Estimates from a network trained on simulations (not calculations)

CePdAs [P-6m2] by ML-r2SCAN => hydrostatic bulk modulus 93 GPa
WMg2Zn3 intermetallic [P-3m1, #164] by ML-r2SCAN => hydrostatic bulk modulus 96 GPa
Cu5MgAu4 [C2/m] by ML-r2SCAN => hydrostatic bulk modulus 141 GPa
Ge2V(TeO4)3 [R-3c, #167] by ML-r2SCAN+U => hydrostatic bulk modulus 78 GPa
Mg2TiN2 [P-3m1] by ML-r2SCAN+rVV10 => hydrostatic bulk modulus 121 GPa
Ca2Hf2Al3 intermetallic [C2/m, #12] by ML-r2SCAN => hydrostatic bulk modulus 60 GPa
YMg2Co3 intermetallic [P-3m1, #164] by ML-r2SCAN => hydrostatic bulk modulus 75 GPa
SrBe2Si2O7 [Pnma] by ML-r2SCAN => hydrostatic bulk modulus 98 GPa
strontium manganese germanide (SrMn6Ge6) [P6/mmm, #191] by ML-r2SCAN => hydrostatic bulk modulus 97 GPa
LaZr4Ga5Cu9Au4 [R-3, #148] by ML-r2SCAN => hydrostatic bulk modulus 134 GPa
samarium lutetium silicide (SmLuSi2) [Pmn21, #31] by ML-r2SCAN => hydrostatic bulk modulus 92 GPa
C6H6NNaO3S [P21/c, #14] by ML-r2SCAN+rVV10 => hydrostatic bulk modulus 16 GPa